Estimated by a model fitted to DFT

polar orthorhombic HfO2, nearest-neighbor pair of an oxygen interstitial and a tin atom occupying a hafnium site / ML-HSE06 / fixed-charge binding energy for Sn_Hf(0) + O_i(+2) → Sn_Hf–O_i(+2) 0.2 eV
ZrSiO4 (space group I41/amd), Sr on Si's site next to interstitial K / ML-HSE06 (remark: shallow levels aren't counted) / ε(0/-1) − E_V 1.93 eV
β-Ga2O3, complex of hafnium on the gallium site and an extra, interstitial chlorine atom / surrogate HSE06 / equilibrium binding energy at mid-gap -0.22 eV
anatase TiO$_{2}$ (space group I4$_{1}$/amd), vanadium interstitial adjacent to a Ti vacancy / ML-estimated HSE06 / binding energy E$_{b}$ (positive means attraction) for neutral defects 5.72 eV
diamond cubic Si (space group Fd-3m), Ag at a Si site paired with B on the Si site / ML-estimated HSE06 / pair binding energy (Ag_Si(+1) + B_Si(-1) + h⁺ → Ag_Si–B_Si(+1)) 0.73 eV
bulk 2H-WS2, tungsten vacancy next to a cobalt atom at an interstitial site / estimated HSE06 / association energy for v_W(-1) + Co_i(+1) → v_W–Co_i(0) 1.26 eV
wurtzite GaN, vacancy on the Ga sublattice paired with the Be_i defect at nearest-neighbour distance / surrogate HSE06 (remark: shallow levels aren't counted) / ε(+1/0) − E_V 0.61 eV
4H-SiC, Cl_C-Cu_i pair / ML-predicted HSE06 (remark: shallow levels aren't counted) / position of the +4/+2 level above the VBM 0.87 eV
cubic diamond (C), complex of Bi substituting for C and a C interstitial / surrogate HSE06 / binding energy (positive if they attract) (Bi_C(0) + C_i(0) → Bi_C–C_i(0)) 3.56 eV
ZrO2, Hf_int carrying total charge +2, tetragonal / estimated r2SCAN / energy barrier for diffusion (excluding formation) 2.09 eV
SiGe, ordered as zinc blende (the real alloy is random), Zn_Ge-V_Ge pair / ML-estimated HSE06 (remark: shallow levels aren't counted) / transition level above valence band (-2/-3) 1.01 eV
TiN (space group Fm-3m), La on Ti moving with a neighbouring V_Ti, rock-salt / estimated r2SCAN / migration barrier 4.26 eV
wurtzite AlN, Li_Al + V_Al complex in charge state -5 / surrogate r2SCAN / migration barrier 2.05 eV
CaF2, Nb in interstitial configuration carrying total charge +3, fluorite-type / estimated r2SCAN / diffusion barrier 2.3 eV
rutile SnO2, single O interstitial and Sb at a site normally held by Sn side by side / ML-estimated HSE06 (remark: shallow levels aren't counted) / ε(+1/-1) − E_V 2.12 eV
rhombohedral YOF, interstitially diffusing Br in the +3 charge state / ML-predicted r2SCAN / hopping barrier for long-range diffusion 1.82 eV
molybdenite (MoS2) (space group P63/mmc), Sn_Mo-H_i complex / estimated HSE06 / pair binding energy for a Fermi level at the valence band's top 0.54 eV
diamond-cubic Ge (space group Fd-3m), complex of fluorine replacing a germanium atom and a Co_i interstitial / ML-HSE06 / fixed-charge binding energy (q = 0) 1.37 eV
crystalline InGaZnO4, with Ga and Zn ordered in rows, empty Ga lattice site immediately neighbouring the Sr_Ga substitutional defect / surrogate HSE06 (remark: shallow levels aren't counted) / energy of the +1/0 transition above the valence band top 0.77 eV
quartz-type GeO2, Mg_Ge-Cr_i complex / estimated HSE06 / binding energy for E_F pinned at the host's own trapped hole's level 0.43 eV
β-Si3N4, extra Na atom between lattice sites next to Y occupying one Si site / ML-HSE06 / complex binding energy with E_F at mid-gap 0.92 eV
cubic BN, complex of an extra, interstitial hydrogen atom and a nickel interstitial / surrogate HSE06 / E_B (neutral) 1.52 eV
orthorhombic YF3, interstitial Cu carrying total charge +1 / ML-estimated r2SCAN / migration barrier 1.08 eV
bixbyite In2O3 (space group Ia-3), Al_In-Be_In pair / ML-HSE06 / binding energy of the -1 complex -0.04 eV